# A fitted model's guesses (not calculations)

NpAcN3 [No. 167], neutral V_Np center, Np-rich; ML-r²SCAN; defect formation energy 9.71 eV